Machine-learning estimates, not calculations

{"formula": "β-Ga2O3", "sg": "C2/m", "case": "C on O's site next to Mo on Ga's site", "xc": "estimated HSE", "remark": "shallow levels aren't counted", "transition level above valence band (+4/+3) [eV]": 1.63}
{"formula": "AlN", "case": "Ca-W pair (Ca(Al)–W(Al))", "xc": "ML-estimated HSE", "remark": "shallow levels aren't counted", "transition level above valence band (0/-1) [eV]": 4.39}